Properties predicted by machine learning for real and hypothetical materials (not first-principles results):

We ran ML-DFT (r2SCAN) on KPdIO6 (P312) and found that its hole mass is 8.3 m_e.